Learned estimates of DFT results for materials that may not exist:

Compound	Symmetry	Functional	Result
Ta3Al3Ca	Fd-3m, No. 227	ML-r²SCAN	absorptive part of the interband relative permittivity at 0.75 eV 49.8
AgCd2AlO4	I-42m, No. 121	ML-r²SCAN	absorptive part of the interband relative permittivity at 1.25 eV 1.34